Crystal, Theory, n-type SBH [eV]
Mo(110) bonded to β-NaFeO2-type LiGaO₂(010), ML-r2SCAN+rVV10 with HSE06 band edges, 1.04
CuPd(110) bonded to zinc blende-type BP(110), ML-r2SCAN+rVV10 with HSE06 band edges, 1.36
Os(0001) on TiO2(101) (rutile structure), ML-r2SCAN+rVV10 with HSE06 band edges, 0.82
Al(111) bonded to Zr-terminated orthorhombic perovskite-type CaZrO₃(010), ML-r2SCAN+rVV10 with HSE06 band edges, 1.52
Cu(001) on CaTiO3(001) (orthorhombic perovskite structure), ML-r2SCAN+rVV10 with HSE06 band edges, 0.22
Tl(0001) on LaOCl(001) (matlockite structure), ML-r2SCAN+rVV10 with HSE06 band edges, 1.19
Cu₃Au(111) bonded to Li-terminated γ-LiAlO2-type LiAlO₂(101), ML-r2SCAN+rVV10 with HSE06 band edges, 3.03
Re(0001) on BeO(10−10) (wurtzite structure), ML-r2SCAN+rVV10 with HSE06 band edges, 5.35